These calculated values have been blurred a little, so none is exact

## Si-I, Ge-Te pair (Ge_Si–Te_Si)
approximate HSE06 hybrid DFT results
transition level above valence band (+1/0): 0.97 eV

## α-Al2O3 (R-3c), Cl on O's site next to N on O's site
approximate HSE06 hybrid DFT results
remark: the host may rearrange around Cl_O–N_O(-2); at or just beyond a band edge in HSE06
transition level above valence band (0/-2): 7.83 eV